Sm7YSi8O28 (space group C2); ML-r2SCAN meta-GGA; orientation-averaged linear expansion coefficient α(300 K) 3.7 10⁻⁶/K
MgGa2S4 (space group Pcca, orthorhombic); ML-r2SCAN meta-GGA; orientation-averaged linear expansion coefficient α(300 K) 9.4 10⁻⁶/K
Zn3Ga (space group P6_3/mmc, hexagonal); ML-r2SCAN, quasi-harmonic to first order; mean linear thermal expansion coefficient at 300 K from r2SCAN 25.1 10⁻⁶/K
Ti6Co5Ge4 (space group Pm-3n, cubic); ML-r2SCAN meta-GGA; orientation-averaged linear expansion coefficient α(300 K) 9.4 10⁻⁶/K
V2TaSi2 (space group P4/mbm, tetragonal); ML-r2SCAN, quasi-harmonic to first order; mean linear thermal expansion coefficient at 300 K from r2SCAN 7.2 10⁻⁶/K
Li2GeS3 (space group Imm2); ML-r2SCAN, quasi-harmonic to first order; mean linear thermal expansion coefficient at 300 K from r2SCAN 14.7 10⁻⁶/K
Ir2ZrIn (space group I4/mmm, tetragonal); ML-r2SCAN, quasi-harmonic to first order; mean linear thermal expansion coefficient at 300 K from r2SCAN 8.0 10⁻⁶/K
SrCu2S2 (space group I4_1/amd, tetragonal); ML-r2SCAN meta-GGA; orientation-averaged linear expansion coefficient α(300 K) 12.8 10⁻⁶/K
Ba2SrZnGa2O8 (space group C2/m, monoclinic); ML-r2SCAN, quasi-harmonic to first order; mean linear thermal expansion coefficient at 300 K from r2SCAN 11.2 10⁻⁶/K
Sc2OsC2 (space group Pnma); ML-r2SCAN, quasi-harmonic to first order; mean linear thermal expansion coefficient at 300 K from r2SCAN 6.2 10⁻⁶/K
Na4TaNb3O12 (space group P-1); ML-r2SCAN meta-GGA; orientation-averaged linear expansion coefficient α(300 K) 13.1 10⁻⁶/K
Ba3MoO6 (space group P1); ML-r2SCAN meta-GGA; orientation-averaged linear expansion coefficient α(300 K) 11.4 10⁻⁶/K